Estimates for ideal, clean interfaces

We ran estimated r2SCAN+rVV10 on Fm-3m Pt(100) on Pm-3m SrTl(111) and found that its work of separation is 3.37 J/m².
When a film of orthorhombic PtSi(101) on cubic VTc(111) is calculated with estimated r2SCAN+rVV10, the work of separation is 4.17 J/m².